Crystal; Symmetry; System; Method; Result
(100)-oriented RuNiYGe2 surface; #119; -; ML-DFT (r2SCAN); surface energy σ 1.55 J/m^2
Nb; Im-3m; dilute Mg solute; ML-DFT (r2SCAN); ΔH_sol (elemental solute reference) 0.73 eV